Neural-network predictions for real and hypothetical materials (not first-principles results)

With ML-DFT-r2SCAN, we obtain for the Cu–Sn exchange defect in ZrCuSn₂ (P4/nmm, #129) (charge: 0) a total energy change on exchanging the positions of two nearby atoms of 1.41 eV.
Calculations on a ScCu₂Ga contact to Si(100) with ML-r2SCAN with HSE06 band edges (remark: this method failed a lab check) yield an electron barrier height of 0.12 eV.